According to ML-HSE06 with spin–orbit coupling, the In$_{0.375}$Ga$_{0.625}$As/GaAs$_{0.5625}$P$_{0.4375}$ heterojunction, pseudomorphic on InP(001) (remark: this method failed a lab check) has a barrier height for electrons going from In$_{0.375}$Ga$_{0.625}$As to GaAs$_{0.5625}$P$_{0.4375}$ of 0.43 eV.

According to ML-hybrid DFT (HSE06), CsK2CeF6 [R3, no. 146] has a predicted band gap E$_g$ of 3.79 eV.